Output of a DFT surrogate for materials that may not exist (not simulated directly)

compound; space group; functional; average volume per atom [Å^3/atom]
MnAuTe4; P2/m; ML-r2SCAN+rVV10; 27.8